Output of a DFT surrogate for real and hypothetical materials (not first-principles results)

We ran ML-DFT-HSE06 on Nb2CoRh in P4/mmm and found that its estimated energy band gap is 0.00 eV.